Surrogate-model predictions

Crystal; Functional; Remark; Interfacial work of separation [J/m^2]
Pm-3m Ni3Si(111) on P63/mmc Co(10-10); ML-estimated r2SCAN+rVV10; -; 4
Zr(0001)–Si-terminated FeSi-structured CoSi(111) interface; ML-estimated r2SCAN+rVV10; this method has passed no lab check, and failed one on pairs that react; 4.66